Estimates from a network trained on simulations for possibly hypothetical materials (not first-principles results)

We ran ML-DFT-r2SCAN on tetragonal BaAlP in P4/nmm, No. 129 and found that its predicted band gap is 0.00 eV. When germanium dissolved at low concentration in cubic Ir in Fm-3m, No. 225 is calculated with ML-DFT-r2SCAN, the heat of solution from its element is 0.46 eV. When a stack with a mixed oxide of terbium (50%) and ytterbium (50%) between amorphous SiO2 and amorphous HfO2 is calculated with ML-DFT-r2SCAN (remark: a learned potential made the glass; this method failed a lab check; the HfO2 is largely crystalline), the threshold shift is -0.351 V. We ran ML-r2SCAN+rVV10 on the Sn (101)–TiS3 monolayer interface and found that its unrelaxed work of separation is 0.43 J/m². When Amm2 BaTiO3(100) on Fddd Sc2S3(001) is calculated with ML-r2SCAN+rVV10 (remark: this method failed a lab check), the work of separation is 1.42 J/m². We ran ML-DFT-r2SCAN on hexagonal LuB2 in P6/mmm, No. 191 (remark: without LO-TO splitting) and found that its highest zone-center phonon is 697 cm-1. We ran ML-r2SCAN with HSE06 band edges on Ga on Ge's site in TiGe2O6 in C2/c (in the growth that favours it most) (remark: further charges may be stable) and found that its formation energy with Fermi level in mid gap is 0.90 eV. We ran ML-DFT-r2SCAN on orthorhombic Sr23LuSn4Pd7O40 in Cmmm, No. 65 and found that its bulk modulus is 108 GPa. When the (102) tetragonal Li8Hg surface in I4/mmm, No. 139 is calculated with ML-DFT-r2SCAN, the work function is 3.01 eV. We ran ML-DFT-HSE06 on tetragonal In2SbS in P4/mmm, No. 123 and found that its predicted band gap is 0.00 eV. When a film of HfAl on a-HfO2 is calculated with ML-DFT-r2SCAN (remark: a learned potential made the glass), the unrelaxed work of separation is 2.88 J/m². When Pd with Y in solid solution (900 K) is calculated with ML-DFT-r2SCAN, the free energy of segregation to grain boundaries is -0.38 eV. We ran ML-DFT-r2SCAN on Zr5Ge3 on Cd2SeTe(001) and found that its interface energy is -0.18 J/m². When the NbS2–TiS3 monolayer interface is calculated with ML-r2SCAN+rVV10 with HSE06 band edges (remark: this method failed a lab check), the electron barrier is 0.96 eV. When β-Ga1.75Al0.25O3/β-Al1.25In0.25Ga0.5O3, (−201) orientation, at the in-plane lattice constant of β-Al0.5In0.5GaO3 is calculated with an ML model of a dielectric-dependent hybrid + SOC (remark: this method failed a lab check), the hole barrier from the first layer into the second is 0.17 eV. When iridium dissolved at low concentration in fcc In is calculated with ML-DFT-r2SCAN, the heat of solution from its element is 0.55 eV. We ran ML-DFT-r2SCAN on orthorhombic Ba2Au3Al5 in Cmc21, No. 36 and found that its predicted band gap is 0.00 eV. When amorphous Si71Al18Y11 oxynitride with 69% N is calculated with ML-r2SCAN+rVV10 (remark: a learned potential made the glass), the density is 3.27 g/cm³. We ran ML-r2SCAN+rVV10 with HSE06 band edges on YF3 (010) with a CuPd (110) overlayer and found that its electron barrier is 4.15 eV. We ran an ML model of the study of adsorption in HSE06 (starting from r2SCAN's structures) on the (110) surface of BiCo5Al4 in P4/mmm and found that its adsorption energy of F by HSE06 is -0.88 eV. When the (110) tetragonal Ag16Ga7SbAl8S32 surface in I-4, No. 82 is calculated with ML-DFT-r2SCAN, the surface energy is 0.47 J/m2. We ran ML-DFT-r2SCAN on tetragonal ScPd6Si in P4/mmm, No. 123 and found that its formation energy is -0.66 eV/atom. We ran ML-DFT-r2SCAN on Na in Ta at 750 K and found that its free energy of segregation to grain boundaries is -1.00 eV. When Na3Zn3Si7TaN14 in R3 is calculated with ML-DFT-r2SCAN, the predicted band gap is 3.26 eV.